Machine-learning estimates for real and hypothetical materials (not simulated directly).

Formula  Space group  System  Theory  Remark  Result
interface between ZrNi3 and Si(110)  -  -  ML-r2SCAN with HSE06 band edges  this method failed a lab check  Φ_Bn 0.44 eV
CsTaO3/K0.5Ag0.5TaO3 on Sr0.5Pb0.5ZrO3(001)  -  -  an ML model of a dielectric-dependent hybrid with spin–orbit coupling  this method failed a lab check  VBO (CsTaO3 − K0.5Ag0.5TaO3) -0.15 eV
Al2Ba3Si2  No. 71  -  ML-r²SCAN  -  r2SCAN plasma frequency 2.05 eV
FeTe3O7Br (1-10) surface  No. 1  -  ML-r²SCAN  -  ionization potential (IP) 6.22 eV
Ti (titanium)  No. 194  dilute La impurity  ML-r²SCAN  -  E_sol relative to the pure solute element 1.86 eV
Li8Sb24Po5  No. 147  neutral Li vacancy (V_Li), Li-rich chemical potentials  ML-r²SCAN  -  defect formation enthalpy ΔH_f 1.88 eV
amorphous Ta0.72Ge0.16Al0.07Ti0.05O2.325  -  -  ML-r2SCAN+rVV10  a learned potential made the glass  energy of formation ΔE_f -2.86 eV per atom
amorphous Ba12Sb29Se59  -  -  ML-r2SCAN+rVV10  a learned potential made the glass  material density 5.18 g/cm3